Calculated results with some random noise added

formula, symmetry, case, functional, binding energy (positive if they attract) (Sr_La(-1) + v_O(-2) → Sr_La–v_O(-3)) [eV]
hexagonal La2O3, P-3m1, Sr on La's site next to a vacancy of O, approximate HSE06, -0.29